In place of calculations or measurements, all entries below give a machine-learned model's estimate of what the named method would yield. Some random noise has been added.

The relaxed film-substrate work of separation for Ag(111)/NiSi2(111) (fluorite structure) with 2.0e14 atoms/cm² of Si between film and substrate (remark: not checked against measurements), according to estimated r2SCAN, is 1.31 J/m2.
[estimated r2SCAN+rVV10] The separation energy per unit area (after relaxation, impurity kept on the side that minimizes the energy) for the Ru(0001)/baddeleyite-type HfO2(001) boundary decorated with Mg impurities at 1.3e15 cm⁻² (remark: this method failed a lab check: a work of adhesion's change between two substrates) is about 1.4 J/m².
Estimated r2SCAN+rVV10 work of adhesion (energy per area to part the interface into relaxed surfaces, leaving the impurity where the energy is lower) for CuAu(101) on monoclinic tungsten trioxide-type WO3(001) with 3.7e14 atoms/cm² of B between them (remark: this method failed a lab check: a work of adhesion's change between two substrates): about 1.2 J/m².
The predicted work of separation after relaxation for an interface holding 2.3e14 F atoms per square centimetre between Cu3Au(111) and rock salt-type SrO(001) (remark: this method failed a lab check: a work of adhesion's change between two substrates), using estimated r2SCAN+rVV10, is about 0.88 J/m².
The estimated r2SCAN+rVV10 result for the relaxed work of separation of Rh(111) deposited over a sheet density of 3.6e14 B atoms per cm² on Ga2O3(010) (β-gallia structure) (remark: this method failed a lab check: a work of adhesion's change between two substrates) is 2.9 J/m².
Method: estimated r2SCAN+rVV10; property: work of separation after relaxation; structure: C54-type TiSi2(001) coated with Sb(0001), with O at a dose of 3.6e14 cm^-2 at the boundary (remark: this method has passed no lab check, and failed one on pairs that react); value: about 0.6 J/m².
The short answer is that the estimated r2SCAN work of separation (relaxed separated slabs minus the joined interface, per unit area, with the impurity on its preferred side) for the Ta(110)/TiSi2(010) (C54 structure) junction incorporating 11.3 atoms of B per square nanometre (remark: not checked against measurements) is 3.75 J/m².
Modelling an overlayer of Os(0001) on rutile-type GeO2(110) with 0.42 ML of F at the buried interface (remark: not checked against measurements) with estimated r2SCAN, one finds that the relaxed separation energy per unit area is 0.7 J/m2.
For the Pb(111)/TaN(10-10) (tungsten carbide structure) interface after the addition of an amount of Mg equivalent to 0.88 ML (remark: this method has passed no lab check, and failed one on pairs that react), the interfacial work of separation at the estimated r2SCAN+rVV10 level of theory is 1.4 J/m2.
The estimated r2SCAN+rVV10 data give the separation energy per unit area (after relaxation, impurity kept on the side that minimizes the energy) for Bi(0001) deposited over B at 2.43 monolayer coverage on GaN(10-10) (wurtzite structure) (remark: this method failed its lab check) as about 0.76 J/m2.
In the estimated r2SCAN description of the Tl(0001)/MgB2(10-11) (aluminium diboride structure) junction incorporating P impurities at 1.2e15 cm⁻² (remark: not checked against measurements), the film-substrate work of separation (including relaxation, with the impurity remaining on the surface where it is more stable) is 0.57 J/m².
Within estimated r2SCAN+rVV10, the work of adhesion (energy per area to part the interface into relaxed surfaces, leaving the impurity where the energy is lower) for Pd(111) on delafossite-type PtCoO2(11-20) with Mg impurities at 6.1e14 cm⁻² where the two meet (remark: this method has passed no lab check, and failed one on pairs that react) comes to 2.9 J/m2.
The estimated r2SCAN+rVV10 relaxed work of adhesion for the Pt(111)-on-baddeleyite-type HfO2(001) interface carrying S at a coverage of 1/2 ML (remark: this method failed a lab check: a work of adhesion's change between two substrates) is 0.7 J/m2.
The estimated r2SCAN+rVV10 result for the interfacial work of separation (both surfaces relaxed, impurity retained by the one that binds it more strongly) of the Mo(110)/polar orthorhombic hafnia-type ZrO2(210) junction incorporating N at an areal density of 3.4 nm^-2 (remark: this method failed a lab check: a work of adhesion's change between two substrates) is 1.42 J/m².
For the film-substrate work of separation (including relaxation, with the impurity remaining on the surface where it is more stable) of Ta(110) bonded to B-type pentoxide-type Ta2O5(100) with Zr at an areal density of 12.5 nm^-2 in between (remark: this method failed a lab check: a work of adhesion's change between two substrates), estimated r2SCAN+rVV10 yields about 2.7 J/m2.
